Output of a DFT surrogate for possibly hypothetical materials (not simulated directly).

With ML-r²SCAN+rVV10, we obtain for Ga15P4N3O28 (P-1) an effective mass (holes) of 11 m₀.
With ML-r²SCAN+rVV10 with HSE06 band edges, we obtain for monolayer PtSe2 on Pd(111) (remark: this method failed a lab check) a Schottky barrier Φn of 1.2 eV.
With ML-DFT-r2SCAN, we obtain for Ga3Ir on amorphous SiO2 (remark: a learned potential made the glass; this method failed a lab check) an EWF of 4.1 eV.
Calculations on a tantalum-on-lanthanum antisite defect in LaTaO4 (I4_1/a) with ML-DFT-HSE06 (remark: further charges may be stable) yield an acceptor ionization energy (−/0) of 5.6 eV.
With ML-HSE06 with spin–orbit coupling, we obtain for GaSb/In0.4375Al0.4375Ga0.125As0.8125Sb0.1875 on InP(001) (remark: this method failed a lab check) a VBM of GaSb relative to In0.4375Al0.4375Ga0.125As0.8125Sb0.1875 of 0.9 eV.
With ML-DFT-r2SCAN, we obtain for EuIrCd (Pnma) an estimated band gap Eg of 0.0 eV.
Calculations on amorphous Ag73Al27 oxynitride with 49% N with ML-r²SCAN+rVV10 (remark: a learned potential made the glass) yield a Young's modulus E of 79 GPa.
Calculations on the interface between PtIn2 and GaN (0001) with ML-r²SCAN with HSE06 band edges (remark: this method failed a lab check) yield a Schottky barrier Φn of 0.9 eV.
With ML-DFT-r2SCAN, we obtain for the interface between Y5Si3 and Ga2AsSb (110) a specific interfacial energy of -0.8 J m⁻².
With ML-r²SCAN+rVV10 with HSE06 band edges, we obtain for monolayer PtTe2 on In(101) (remark: this method failed a lab check) a Schottky barrier Φn of 0.6 eV.
With ML-r²SCAN+rVV10 with HSE06 band edges, we obtain for a Mo2N (001) (I4_1/amd)/6H SiC (10-10) Schottky contact (remark: this method failed a lab check) a Schottky barrier Φn of 1.6 eV.
Calculations on Ra2Sr42Au7N22 (R-3m) with ML-DFT-HSE06 yield an estimated band gap Eg of 0.0 eV.